ML-r2SCAN with HSE06's shift gives melt-quenched amorphous Nb<sub>50</sub>Ge<sub>33</sub>Se<sub>17</sub> (remark: a learned potential made the glass; this method failed a lab check) a predicted Tauc gap of 2.4 eV.